Learned estimates of DFT results for real and hypothetical materials (not calculations).

ML-r2SCAN run on La4CuN in Pmmn finished: imaginary part of the interband dielectric function at 1.25 eV = 27
ML-r2SCAN run on scandium palladium sulfide (ScPd₈S₂) in C2/m finished: reflectivity for light of wavelength 550 nm = 51 %
ML-r2SCAN run on SrCaH4 in P21/c finished: volume = 14 A^3/atom
ML-r2SCAN with spin–orbit coupling run on lithium cadmium gold oxide (Li₃Cd₂AuO₆) in C2/m finished: spin-splitting strength α in the conduction band = 0.000 eV Å
ML-r2SCAN run on Sc6SnSbP7 in C2/m finished: imaginary part of the interband dielectric function at 0.75 eV = 17
ML-r2SCAN run on SrCu₄Al intermetallic in Cmmm finished: resistivity–mean free path product along the worst axis = 14 ×10⁻¹⁶ Ω m²
ML-r2SCAN+rVV10 with HSE06 band edges run on α-Cr₂O₃(01-12) with a tetragonal CoPt(001) overlayer (remark: this method failed a lab check) finished: p-type Schottky barrier = 2.7 eV
ML-r2SCAN with spin–orbit coupling run on Y₂OBr₃ in C2/m finished: valence-band spin splitting = 0.0 meV